None of the values below was calculated or measured; each is a machine-learned estimate of what the named method would yield. Some random noise has been added.

[ML-estimated r2SCAN+rVV10] The relaxed separation energy per unit area for the TiN(001)/ilmenite-type MgTiO3(10-14) interface after the addition of B at 5.3 atoms per nm² (remark: this method failed a lab check: a work of adhesion's change between two substrates) is 1.2 J/m2.
With exchange and correlation described by ML-estimated r2SCAN, the film-substrate work of separation (including relaxation, with the impurity remaining on the surface where it is more stable) for an interface holding 1.1e15 Ti atoms per square centimetre between Fe(110) and ZrO2(001) (baddeleyite structure) (remark: not checked against measurements) is 1.6 J/m2.
The predicted relaxed work of separation (cost per unit area of detaching the film, with the impurity on the more favourable face) for CuPd(110) bonded to Hf-ended orthorhombic perovskite-type SrHfO3(101) with an amount of F equivalent to 0.40 ML in between (remark: this method failed a lab check: a work of adhesion's change between two substrates), using ML-estimated r2SCAN+rVV10, is 1.2 J/m².
For an overlayer of In(101) on VC(001) (rock salt structure) with 9.3e14 B atoms per square centimetre at the buried interface (remark: this method has passed no lab check, and failed one on pairs that react), the impurity-modified work of separation at the ML-estimated r2SCAN+rVV10 level of theory is about 1.4 J/m2.
In the case of SiO2(001) (α-cristobalite structure) covered first with 2.5 atoms/nm² of N and then with Tl(0001) (remark: not checked against measurements), the relaxed work of adhesion from ML-estimated r2SCAN is 1.7 J/m2.
The ML-estimated r2SCAN result for the relaxed work of separation of a layer of Ta(110) on a substrate of Mn5Si3-type Ti5Si3(10-10) with S at 0.40 monolayer coverage sandwiched between them (remark: not checked against measurements) is 2.0 J/m2.
